Estimates for ideal, clean interfaces

formula; method; remark; work of separation [J/m²]
cubic YMg (111) deposited on trigonal ZrTe2 (0001); ML-r²SCAN+rVV10; -; 1.63
orthorhombic RuB2 (110) deposited on tetragonal TiAl3 (001); ML-r²SCAN+rVV10; -; 4.39
orthorhombic PtGe2 (110) deposited on bcc V (100); ML-r²SCAN+rVV10; -; 3.58
Au (111)/Ti-ended orthorhombic perovskite-type CaTiO3 (010); ML-r²SCAN+rVV10; this method failed a lab check: a work of adhesion's change between two substrates; 0.81
Mg(0001) on NbN(110) (rock salt structure); ML-r²SCAN+rVV10; this method has passed no lab check, and failed one on pairs that react; 2.28
cubic YB12 (110) deposited on rhombohedral MgPdF6 (01-12); ML-r²SCAN+rVV10; this method failed a lab check: work of separation; 3.88
C15 YPt2 (111) deposited on L12 VRh3 (100); ML-r²SCAN+rVV10; -; 4.37
fcc Au (111) deposited on CdSb-type ZnAs (100); ML-r²SCAN+rVV10; this method failed a lab check: work of separation; 1.24
cubic CoCr2O4 (100) deposited on tetragonal Ba2CaWO6 (001); ML-r²SCAN+rVV10; -; 2.18
B2 YAg (100) deposited on tetragonal MoSi2 (001); ML-r²SCAN+rVV10; -; 3.68
Pm-3m ThTe(110) on Fm-3m Ag(100); ML-r²SCAN+rVV10; -; 1.63
α-MoB (001) deposited on rock-salt NaH (100); ML-r²SCAN+rVV10; this method failed a lab check: work of separation; 0.95
Fm-3m HoTe(100) on Fm-3m YSb(100); ML-r²SCAN+rVV10; -; 1.24
P63/mmc CrSb(0001) on I4/mmm Gd2BiO2(101); ML-r²SCAN+rVV10; -; 2.28
orthorhombic BiVO4 (010) deposited on tetragonal Ba2ZrO4 (110); ML-r²SCAN+rVV10; -; 1.23
L12 CuAu3 (111) deposited on trigonal MgI2 (0001); ML-r²SCAN+rVV10; this method failed a lab check: work of separation; 0.36
Pm-3m NiAl(110) on P4/mmm Sr2Nb5O9(001); ML-r²SCAN+rVV10; -; 1.55
WC-type MoP (10-10) deposited on monoclinic Nb2Se3 (10-1); ML-r²SCAN+rVV10; -; 0.59
cubic YB6 (111) deposited on hexagonal Nb2GaC (0001); ML-r²SCAN+rVV10; -; 3.63
D03 LaMg3 (110) deposited on cementite-type Cr3C (010); ML-r²SCAN+rVV10; -; 3.13
hexagonal Ti (0001) deposited on fcc Ac (111); ML-r²SCAN+rVV10; -; 2.59
orthorhombic Ta3S2 (010) deposited on bcc Ta (100); ML-r²SCAN+rVV10; -; 2.21
delafossite PtCoO2 (11-20) deposited on cubic CdTe (100); ML-r²SCAN+rVV10; this method failed a lab check: work of separation; 1.16
Cu (001)/TaN-ended ε-Fe2N-type Ta2N (11−21); ML-r²SCAN+rVV10; this method has passed no lab check, and failed one on pairs that react; 3.36
cubic PbTe (111) deposited on tetragonal BaTe3 (101); ML-r²SCAN+rVV10; -; 0.44
hexagonal WC (10-10) deposited on cubic CuBr (110); ML-r²SCAN+rVV10; this method failed a lab check: work of separation; 1.25
WC-type MoP (10-10) deposited on tetragonal SnO2 (110); ML-r²SCAN+rVV10; this method failed a lab check: work of separation; 1.9
orthorhombic Nb3B4 (001) deposited on orthorhombic SrCaGe (100); ML-r²SCAN+rVV10; this method failed a lab check: work of separation; 1.28
stannite Ag2ZnSnS4 (110) deposited on orthorhombic BaNb2O6 (001); ML-r²SCAN+rVV10; -; 0.8
L21 Co2FeAl (111) deposited on hexagonal MoTe2 (0001); ML-r²SCAN+rVV10; this method failed a lab check: work of separation; 1.41
hexagonal Ni3N (11-21) deposited on cubic Ir (111); ML-r²SCAN+rVV10; -; 4.56
tetragonal InGaSb2 (001) [zincblende (100)] deposited on cubic Li3Sb (100); ML-r²SCAN+rVV10; -; 1.54